Estimates from a network trained on simulations for real and hypothetical materials (not calculations):

Li(110) coating on V2C(111)
functional: ML-r²SCAN+rVV10
remark: this method failed a lab check
reversible work per unit area to separate the interface into two free surfaces: 2.1 J m⁻²

LaScO3/BaTiO3 heterostructure, strained to SrTiO3 (001)
functional: an ML model of a dielectric-dependent hybrid + spin-orbit coupling
remark: this method failed a lab check
valence band step from BaTiO3 to LaScO3: -0.2 eV